Task: estimate the ML-HSE06 + SOC result for the In₀.₆₂₅Al₀.₂₅Ga₀.₁₂₅As/AlP₁₋ₓSbₓ (x = 0.125) heterojunction (substrate: InP(001)) (remark: this method failed a lab check).
Answer: CBO (AlP₀.₈₇₅Sb₀.₁₂₅ − In₀.₆₂₅Al₀.₂₅Ga₀.₁₂₅As) 0.10 eV

Task: estimate the ML-HSE06 + SOC result for GaAs0.1875Sb0.8125/GaSb on In0.5Al0.5As0.3125P0.6875(110) (remark: this method failed a lab check).
Answer: VBO (GaAs₀.₁₈₇₅Sb₀.₈₁₂₅ − GaSb) -0.16 eV